# Learned estimates of DFT results for known or invented materials

amorphous Ni73La22Si5 oxide by ML-r²SCAN with HSE06's shift (remark: a learned potential made the glass; this method failed a lab check) -> estimated optical gap E_opt from Tauc extrapolation 4.07 eV